# Estimates from a network trained on simulations for real and hypothetical materials (not simulated directly)

ML-HSE06 with spin–orbit coupling predicts that the In0.0625Al0.75Ga0.1875Sb–InxGa1−xAs (x = 0.5625) heterointerface (substrate: InP(110)) (remark: this method failed a lab check) has a valence band step from In0.5625Ga0.4375As to In0.0625Al0.75Ga0.1875Sb of 0.6 eV.
ML-r2SCAN predicts that orthorhombic ScHfAl (#63) has a formation energy of -0.3 eV/atom.
ML-r²SCAN with HSE06 band edges gives O-terminated diamond(111) contacted by Ir (remark: this method failed a lab check) a Schottky barrier to the conduction band of 3.6 eV.
ML-r2SCAN predicts that orthorhombic PrMgCu3 (#63) has a r2SCAN plasma frequency of 4.5 eV.
ML-r2SCAN gives the orthorhombic La3SmBiSb3Pd4(010) surface (#62) a workfunction of 3.6 eV.
ML-HSE06 gives monoclinic NaLiMgSiS4 (#7) an estimated band-gap energy of 4.7 eV.
ML-r²SCAN+rVV10 with HSE06 band edges predicts that a Be-on-Se antisite defect in tetragonal MgBeSe2 (#115) (in the growth that favours it most) (remark: further charges may be stable) has a defect formation energy with EF halfway between the VBM and CBM of 3.3 eV.
ML-r²SCAN+rVV10 with HSE06 band edges gives Fm-3m K2Se(110) covered by Fd-3m Lu2Sn2O7(110) a valence band step from K2Se to Lu2Sn2O7 of -1.8 eV.